| crystal | symmetry | case | theory | result |
|---|---|---|---|---|
| Cs2LiScSb2 | Ibam | - | ML-r²SCAN+rVV10 shifted to the HSE06 gap | energy at which direct absorption first reaches 10 per micrometre 2.3 eV |
| monoclinic Ag<sub>3</sub>SbI<sub>2</sub>F<sub>6</sub> | C2/m, #12 | - | ML-r²SCAN shifted to the HSE06 gap | refractive index at 589 nm 1.9 |
| rhombohedral SrZrCl<sub>6</sub> (strontium zirconium chloride) | R-3m, #166 | - | ML-r2SCAN meta-GGA | atomic volume 30 Å³ per atom |
| monoclinic Fe<sub>2</sub>PO<sub>4</sub>Cl | C2/c, #15 | calculated at 300 K | ML-r²SCAN+U | Γ<sub>4ph</sub> as a percentage of Γ<sub>total</sub> for heat-carrying phonons 19 |
| monoclinic YSb<sub>2</sub>Rh<sub>3</sub>S<sub>3</sub> | Cc, #9 | - | ML-r2SCAN meta-GGA | highest phonon frequency ω<sub>max</sub> 375 cm-1 |
| tetragonal Mg<sub>4</sub>Au<sub>5</sub>Sb (magnesium gold antimonide) | P4/mmm, #123 | - | ML-r2SCAN meta-GGA | theoretical density 11 g cm⁻³ |
| tetragonal intermetallic YPd<sub>4</sub>Al<sub>8</sub> | I4/mmm, #139 | - | ML-BEEF-vdW | total DOS at the Fermi energy 0.27 per eV per atom |
| cubic intermetallic WMnRhGa | F-43m, #216 | - | ML-r2SCAN meta-GGA | magnetic moment 0.06 μB/atom |
| MgTa2S4 | Pnnm | - | ML-r2SCAN meta-GGA | phonon free energy at 1000 K -282 meV/atom |
| MgSe | Fm-3m | - | ML-r2SCAN meta-GGA | Frohlich constant for electrons 1.1 |
| tetragonal AgIn<sub>4</sub>AlO<sub>8</sub> (silver indium aluminum oxide) | P-42m, #111 | - | ML-r²SCAN+rVV10 | m<sub>h</sub>* (ab plane) 4 m_e |
| tetragonal GaAs<sub>2</sub>Te<sub>4</sub> | P4/mmm, #123 | - | ML-r²SCAN+rVV10 | R at λ = 633 nm 71 % |
| orthorhombic Y<sub>3</sub>O<sub>2</sub>Te | Immm, #71 | - | ML-r2SCAN meta-GGA | Young's modulus (Y) 119 GPa |
| orthorhombic Sr<sub>4</sub>SnO<sub>6</sub> (strontium tin oxide) | Cmce, #64 | - | ML-PBEsol+U | largest ω<sub>LO</sub> among the polar modes 610 cm-1 |
| orthorhombic Sn<sub>3</sub>Al<sub>2</sub>Ga<sub>8</sub>Mg<sub>3</sub>P<sub>16</sub> | Pmn2<sub>1</sub>, #31 | - | ML-r2SCAN meta-GGA | atomic volume 22 Å³ per atom |
| orthorhombic RbCdCrF<sub>6</sub> (rubidium cadmium chromium fluoride) | Imma, #74 | - | ML-r²SCAN+U and HSE06 | largest ω<sub>LO</sub> among the polar modes 647 cm-1 |
| Ca2In2Se2S3 | P-3m1 | - | ML-r²SCAN+rVV10 | m<sub>h</sub>* (ab plane) 1.2 m_e |
| monoclinic intermetallic Zr<sub>2</sub>Pd<sub>3</sub>Y<sub>4</sub> | C2/m, #12 | - | ML-r2SCAN meta-GGA | interband contribution to ε<sub>2</sub> at 3 eV 10 |
| monoclinic Zn<sub>3</sub>Fe<sub>2</sub>PPt<sub>12</sub> | P2/m, #10 | - | ML-r2SCAN meta-GGA | cohesive energy of the solid 5.1 eV atom⁻¹ |
| monoclinic ZnGe<sub>2</sub>F<sub>6</sub> | C2, #5 | - | ML-r²SCAN+rVV10 | theoretical density 3.8 g cm⁻³ |
| monoclinic intermetallic Ba<sub>5</sub>Ag<sub>2</sub> | C2/c, #15 | - | ML-r2SCAN meta-GGA | ratio of absorption cross-section to particle volume for a small sphere suspended in water at wavelengths of 700 to 1350 nm 7.8 μm²/μm³ |
| orthorhombic FeTi<sub>7</sub>Na<sub>8</sub>Rb<sub>16</sub>F<sub>48</sub> | Immm, #71 | - | ML-r²SCAN+U | hole DOS effective mass 15 m_e |
| trigonal NaSrScF<sub>6</sub> (sodium strontium scandium fluoride) | P-31c, #163 | - | ML-r²SCAN shifted to the HSE06 gap | energy at which direct absorption first reaches 1 per micrometre 9.5 eV |
| orthorhombic C<sub>14</sub>H<sub>10</sub>O<sub>2</sub>F<sub>4</sub> | Imm2, #44 | - | ML-r²SCAN+rVV10 shifted to the HSE06 gap | birefringence (λ = 589 nm) 0.4 |
| monoclinic intermetallic Cr<sub>2</sub>NiRh<sub>2</sub> | C2/m, #12 | - | ML-r2SCAN meta-GGA | atomic volume 13 Å³ per atom |
| tetragonal Ca<sub>2</sub>MgPd<sub>3</sub>O<sub>4</sub> (calcium magnesium palladium oxide) | P-4m2, #115 | - | ML-r2SCAN meta-GGA | luminous transmittance of a 10 nm thick film 60 % |
| tetragonal CaNi<sub>2</sub>P<sub>2</sub> (calcium nickel phosphide) | I4/mmm, #139 | - | ML-r2SCAN meta-GGA | width of the magnon spectrum 309 meV |
| monoclinic GaIn<sub>3</sub>Ta<sub>3</sub>SbO<sub>16</sub> | C2/m, #12 | - | ML-r2SCAN meta-GGA | hole DOS effective mass 4 m_e |
| tetragonal intermetallic Pt<sub>9</sub>GaSn<sub>2</sub> | P4/mmm, #123 | - | ML-r2SCAN meta-GGA | luminous transmittance of a 10 nm thick film 10 % |
| trigonal CaSnV<sub>2</sub>O<sub>8</sub> (calcium tin vanadium oxide) | P-3m1, #164 | - | ML-r²SCAN shifted to the HSE06 gap | energy at which direct absorption first reaches 1 per micrometre 5.0 eV |
| tetragonal Cu<sub>2</sub>Na<sub>3</sub>B<sub>5</sub>Se<sub>10</sub> | I-42d, #122 | - | ML-r2SCAN meta-GGA | estimated smallest direct gap 2.3 eV |
| monoclinic RhIrTe<sub>4</sub> (rhodium iridium telluride) | P2/m, #10 | - | ML-r²SCAN+rVV10 | modulus of hydrostatic compression 58 GPa |